Predictions of a model fitted to DFT for possibly hypothetical materials.

With ML-r2SCAN, we obtain for CsPd9Ag6S2 in P-3 a permittivity at 633 nm (ε1) of 0.2.
Calculations on AuMnSbO6 in P42nm (at 300 K) with ML-r2SCAN+U yield a lattice thermal conductivity (c) of 19.7 W/(m K).
With ML-r2SCAN+rVV10, we obtain for a film of stannite-type Ag2ZnSnS4(001) on rhombohedral KErS2(0001) a shortest distance across of 2.73 Å.
Calculations on LaCoGa6 in P4/mmm with ML-r2SCAN yield a cohesive energy of 3.65 eV/atom.
Calculations on Sc3Bi in Pmmn with ML-r2SCAN yield a colour CIELAB (L*) of 74.3.
Calculations on GdNi2Nb2 in I4/mmm with ML-r2SCAN yield an elastic constant (C66) of 60.4 GPa.
Calculations on Fm-3m Ag(110) on F-43m LiAlGe(110) with ML-r2SCAN+rVV10 with HSE06 band edges (remark: this method failed a lab check) yield a hole barrier of 0.01 eV.
With ML-r2SCAN+rVV10, we obtain for the Cr(110)/SnO(001) interface (remark: this method failed a lab check) a contact angle of 120 degrees.
With ML-r2SCAN, we obtain for Be12Re4B5Ru in P63/mmc a volume of 9.02 Å³/atom.
With ML-r2SCAN+U, we obtain for K3MnNiF7 in I4/mmm an electron mass (in the ab plane) of 5.7 m_e.
With ML-r2SCAN, we obtain for YPO4 in P6222 a hole mass (along c) of 2.60 m_e.
With ML-HSE06, we obtain for ordered RaSe0.25S0.75 in R-3m an estimated least direct gap with spin-orbit coupling of 3.04 eV.